Within ML-r2SCAN meta-GGA, MgNiPdPt [P4mm] is found to have an ε″ (interband, 0.75 eV) of 48.8.